Estimates, from a fitted model

For each compound: ML-estimated band-gap energy [eV]; ML-estimated fusion temperature [kelvin]
Sr₂CdBi₄O₉: 2.69 1272
K₀.₉₉Rb₀.₀₁Cl: 8.39 1021
Rb₂MgH₄S₂O₁₀: 7.27 785
AgSe: 0.82 867
FeBr₂.₉₁Cl₀.₀₉: 1.77 593
KBa₂F₇: 2.70 883
PZn2GaO6: 5.04 1480
NaNi₃P₃O₁₁: 4.41 1510